Values estimated by a neural network for real and hypothetical materials (not calculations).

[ML-r2SCAN] K2Zn3GaSi4 (P-4m2, #115): Ranganathan–Ostoja-Starzewski anisotropy index = 0.34
[ML-r2SCAN] IrGe3P2 (P1, #1): Ranganathan–Ostoja-Starzewski anisotropy index = 0.53
[ML-r2SCAN] Ra2MgF6 (P21/c, #14): Ranganathan–Ostoja-Starzewski anisotropy index = 0.64
[ML-r2SCAN] Be3Zn8Cd3Si6S2O24 (P-1, #2): Ranganathan–Ostoja-Starzewski anisotropy index = 0.45